Surrogate-model predictions

Formula, Functional, Work of separation (WoS) [J/m2]
Nb₅N₆(101̄0) covered by zirconium digermanide (010), ML-r²SCAN+rVV10, 3.98